{"compound": "Al3Ba6Ge8InSn4", "space_group": "P-3m1", "method": "ML-r2SCAN", "reflectivity (450 nm) [%]": 49.8}
{"compound": "Cu2MnNi", "space_group": "P4/mmm", "method": "ML-r2SCAN", "reflectivity (450 nm) [%]": 56.0}
{"compound": "Ca4Ga7Ir8", "space_group": "P2_1/m", "method": "ML-r2SCAN", "reflectivity (450 nm) [%]": 54.1}
{"compound": "Al2Cr3Cu", "space_group": "P4mm", "method": "ML-r2SCAN", "reflectivity (450 nm) [%]": 53.4}
{"compound": "Ba2Rh3Sb4Zn", "space_group": "P-4m2", "method": "ML-r²SCAN+rVV10", "reflectivity (450 nm) [%]": 33.8}
{"compound": "MgO6Sr2Ti", "space_group": "Fm-3m", "method": "ML-r²SCAN+U", "reflectivity (450 nm) [%]": 9.5}
{"compound": "Cr4LuO", "space_group": "P6/mmm", "method": "ML-r2SCAN", "reflectivity (450 nm) [%]": 48.6}
{"compound": "Ir4MgSc", "space_group": "F-43m", "method": "ML-r2SCAN", "reflectivity (450 nm) [%]": 70.0}